a-Ge₈S₁₄Se₆₉Si₉ | ML-r2SCAN+rVV10 (remark: a learned potential made the glass) | Young's modulus 11.6 GPa
ScY₂La₃BaPoO₁₂(212) surface (space group P1̄, no. 2) | ML-r2SCAN | γ_surf 1.01 J m-2
Ni₉CuCo₄V₃ (space group Im3̄m, no. 229) | ML-r2SCAN | predicted band-gap energy 0.00 eV
Cu2InGaS4 (space group I-4), interstitial H, in the growth that favours it most | ML-r2SCAN with HSE06 band edges (remark: further charges may be stable) | defect formation energy at mid-gap 1.63 eV
BiNiSc (space group F4̄3m, no. 216), Sb dopant on a Bi site (Sb(Bi)), defect formation energy minimized over growth conditions | ML-r2SCAN with HSE06 band edges (remark: further charges may be stable) | defect formation energy at mid-gap -0.10 eV
Rb4HgCl6 (space group R-3c), neutral Cl vacancy, Cl-rich | ML-r2SCAN+rVV10 | formation energy E_f 2.99 eV
LiMnTe2 (space group P-31m) | ML-r2SCAN | formation energy -0.71 eV atom⁻¹
Mn₃GeCl₈ (space group R3̄m, no. 166) | ML-r2SCAN+U+rVV10 | predicted band-gap energy 3.48 eV
1L-MoTe₂/MoSi₂(110) interface | ML-r2SCAN+rVV10 | Wad (unrelaxed) 0.92 J m-2
amorphous Hf47Si28Nb21La4 oxide | ML-r2SCAN+rVV10 (remark: a learned potential made the glass) | formation energy per atom -3.31 eV atom⁻¹
TiCuLi₂O₄ (space group Pna2₁, no. 33) | ML-r2SCAN+U | predicted band-gap energy 2.09 eV
amorphous B56Si44 oxynitride with 45% N | ML-r2SCAN with HSE06's shift (remark: a learned potential made the glass; this method failed a lab check) | predicted Tauc gap energy ET 5.01 eV